Neural-network predictions for materials that may not exist (not simulated directly):

MoIr$_{3}$/c-BN(110) interface | ML-r²SCAN | interface energy 4.31 J/m²
Ta$_{2}$O$_{5}$(100) (C2/c)/Hf$_{2}$S(0001) (P6$_{3}$/mmc) stack | ML-r2SCAN+rVV10 (remark: this method failed a lab check) | work of separation 3.67 J/m²